To the reader: each result here is what a machine-learned model estimates the named functional would give, not a calculation or measurement. Some random noise has been added.

Using ML-HSE06, we find that the binding energy for B substituting for Ti next to Zn at a site normally held by Ti in rutile TiO2 (remark: all defects neutral) is about 0.0 eV.
Using ML-HSE06, we find that the binding energy (energy released when two neutral defects form a neutral pair) for the Sc-on-Al substitution next to the Nb interstitial in rhombohedral LaAlO3 is 1.22 eV.
Turning to the nearest-neighbour configuration of the Ag interstitial and a single Y atom replacing La in hexagonal La2O3 (remark: all defects neutral), the ML-HSE06 defect-defect binding energy amounts to about 0.79 eV.
Q: What is the ML-HSE06 defect binding energy (pair and separate parts all uncharged, positive means bound) for the nearest-neighbour configuration of Ru at a site normally held by Zr and Al substituting for Si in zircon, ZrSiO4? A: 0.96 eV.
ML-HSE06 puts the neutral binding energy (referenced to the two isolated neutral defects, positive if pairing is favoured) for one Ni atom in place of a host Ge atom in the first coordination shell of La occupying one Ge site in rutile GeO2 at 0.6 eV.
According to ML-HSE06, the neutral complex binding energy for a single B interstitial next to Mo at an interstitial site in SrTiO3 equals about -0.18 eV.
ML-HSE06 puts the pair binding strength (energy by which the neutral pair lies below its separate neutral constituents) for the Sn-on-Y substitution in the first coordination shell of a single Li atom replacing Y in bixbyite Y2O3 at 4.4 eV.
Q: What is the ML-HSE06 complex binding energy (sum of the two neutral formation energies minus that of the neutral pair) for the first-neighbour pair formed by a single Sn atom replacing Y and one F atom in an interstitial position in bixbyite Y2O3? A: 4.3 eV.
For a defect pair in C (Fd-3m) with a single In atom replacing C next to W occupying one C site (remark: all defects neutral), ML-HSE06 gives the defect-defect binding energy as about 1.0 eV.
The value we adopt for the ML-HSE06 pairing energy (isolated neutral defects minus neutral pair, positive if bound) of zinc-blende CdTe containing the As-on-Te substitution and a single Sc interstitial as nearest neighbours is 2.4 eV.
System: a defect pair in zinc-blende CdTe with one As atom in place of a host Te atom next to an extra Ta atom between lattice sites; functional: ML-HSE06; neutral-pair binding energy (positive when the pair is more stable than its separate neutral parts): 2.4 eV.
The entry for a defect pair in Cu2O (Pn-3m) with the Zn_i defect next to one Cu atom in an interstitial position records the ML-HSE06 neutral-pair binding energy (positive when the pair is more stable than its separate neutral parts) as 1.5 eV.
ML-HSE06 predicts the neutral complex binding energy for the 1NN complex of an interstitial Mn atom with C on the Al sublattice in Al2O3 (R-3c) to be 3.6 eV.
Applied to a complex of one Li atom in an interstitial position and a single C atom replacing O at nearest-neighbour separation in rutile SnO2, ML-HSE06 gives the pair stabilization energy (energy saved by combining two neutral defects into a neutral complex) as 1.7 eV.
We consider the 1NN complex of Sb on the Ca sublattice with a single B interstitial in CaF2, for which the ML-HSE06 neutral binding energy (referenced to the two isolated neutral defects, positive if pairing is favoured) is 1.74 eV.
